Estimates, from a fitted model

For each compound: ML-estimated thermal conductivity [W/(m K)]; ML-estimated shear modulus [GPa]; ML-estimated volume per atom [Å³]; ML-estimated formation energy [eV/atom]; ML-estimated melting temperature [K]
Ca₂.₉₈Fe₀.₀₂Al₂Si₃O₁₂H₀.₂₈ (Ia3̄d): 6.3, 108, 10.32, -3.4, 1900
SmGaO₃: 6.1, 92, 11.34, -3.1, 2000
CsPb₂I₅: 0.31, 6.3, 42.8, -0.9, 720
Mg₂Ge₀.₄₅Si₀.₅₅: 4.1, 47.4, 21.5, -0.30, 1300
Eu₃Pr₅O₁₂: 3.0, 57, 15.47, -3.6, 2300
Ga₂CuO₄: 6.2, 70, 10.30, -1.9, 1600
RbScSe₂: 2.0, 26.4, 27.2, -1.8, 1600
CaNi₂Se₁₀: 1.4, 19.0, 23.3, -0.46, 860
Zn₀.₉₈Cd₀.₀₂Te: 8, 23.0, 28.2, -0.60, 1500
GdSI (Pmmn): 1.5, 14.3, 33.4, -2.0, 1600
Nd₂Ge₂O₇ (P4₁): 1.9, 56, 13.19, -2.9, 1700
KAgS: 1.1, 16.1, 24.4, -0.79, 1100
K₃Tm₃As₄S₁₆ (P2₁/c): 1.1, 13.1, 25.0, -1.0, 970
BaAgF₃: 1.2, 17.7, 17.26, -2.9, 1100
NaCaN: 4.7, 37.0, 16.92, -0.53, 1200
Dy₃PS₇: 1.2, 32.3, 21.2, -1.7, 1500
MgGeP₂: 21, 32.9, 21.9, -0.41, 1300
Sb3O4Br: 1.5, 18.3, 19.15, -1.4, 900
BaCuSb (P6₃/mmc): 2.6, 31.5, 28.8, -0.76, 1300
Hg₃O₂IBr: 0.60, 11.1, 23.8, -0.55, 780
NaMg₉FeTe₆Se₅: 1.4, 15.3, 28.0, -1.1, 1300
ZnO₀.₉₉S₀.₀₁: 30, 44.5, 12.11, -1.8, 2200
Sn₂Pt₃Se₂: 10, 30.9, 20.2, -0.46, 1100
PdTi2O6: 10, 97, 10.48, -2.3, 1800